Compound	Space group	Functional	Result
CaGd$_{2}$PdO$_{5}$ (calcium gadolinium palladium oxide)	P4/mbm, no. 127	ML-DFT (r2SCAN)	elastic shear modulus 53 GPa
Ti5Ni2Cr8Sn2Si3	R-3m	ML-r2SCAN+rVV10	B$_{0}$ 135 GPa